Learned estimates of DFT results for known or invented materials:

Within ML-r²SCAN+rVV10 with HSE06 band edges, the 1L-MoSSe (Se side down)/As(0001) interface (remark: this method failed a lab check) is found to have an n-type Schottky barrier height of 0.66 eV. monolayer BiOBr on AuAl2(111) was studied in ML-r²SCAN+rVV10 with HSE06 band edges (remark: this method failed a lab check), where its n-type Schottky barrier height equals -0.49 eV. the 1L-PtTe2/Mg(0001) interface was studied in ML-r²SCAN+rVV10 with HSE06 band edges (remark: this method failed a lab check), where its n-type Schottky barrier height equals 0.85 eV. Within ML-r²SCAN+rVV10 with HSE06 band edges, the 1L-SnS/Tl(10-10) interface (remark: this method failed a lab check) is found to have an n-type Schottky barrier height of 0.66 eV. monolayer Bi2Te3 on Ru(0001) was studied in ML-r²SCAN+rVV10 with HSE06 band edges (remark: this method failed a lab check), where its n-type Schottky barrier height equals -0.72 eV. Within ML-r²SCAN+rVV10 with HSE06 band edges, the 1L-MoSi2N4/As(0001) interface (remark: this method failed a lab check) is found to have an n-type Schottky barrier height of 0.87 eV. monolayer PtTe2 on Cd(10-10) was studied in ML-r²SCAN+rVV10 with HSE06 band edges (remark: this method failed a lab check), where its n-type Schottky barrier height equals 0.66 eV. the 1L-α-In2Se3 (octahedral In down)/NiSi2(110) interface was studied in ML-r²SCAN+rVV10 with HSE06 band edges (remark: this method failed a lab check), where its n-type Schottky barrier height equals -0.37 eV. monolayer antimonene on Pt(111) was studied in ML-r²SCAN+rVV10 with HSE06 band edges (remark: this method failed a lab check), where its n-type Schottky barrier height equals 0.98 eV. the 1L-MoTe2/Ti2CCl2 interface was studied in ML-r²SCAN+rVV10 with HSE06 band edges (remark: this method failed a lab check), where its n-type Schottky barrier height equals 0.96 eV. Within ML-r²SCAN+rVV10 with HSE06 band edges, the 1L-PdSe2/HfSiS interface (remark: this method failed a lab check) is found to have an n-type Schottky barrier height of 1.02 eV. Within ML-r²SCAN+rVV10 with HSE06 band edges, the 1L-ZrSe2/TiN(100) interface (remark: this method failed a lab check) is found to have an n-type Schottky barrier height of 0.18 eV. the 1L-WS2/TiN(100) interface was studied in ML-r²SCAN+rVV10 with HSE06 band edges (remark: this method failed a lab check), where its n-type Schottky barrier height equals 0.12 eV. the 1L-α-In2Se3 (octahedral In down)/IrO2(110) interface was studied in ML-r²SCAN+rVV10 with HSE06 band edges (remark: this method failed a lab check), where its n-type Schottky barrier height equals 0.13 eV. Within ML-r²SCAN+rVV10 with HSE06 band edges, the 1L-MoSi2N4/RhTe2 interface (remark: this method failed a lab check) is found to have an n-type Schottky barrier height of 1.43 eV. the 1L-MoS2/Ta2Se interface was studied in ML-r²SCAN+rVV10 with HSE06 band edges (remark: this method failed a lab check), where its n-type Schottky barrier height equals 0.15 eV.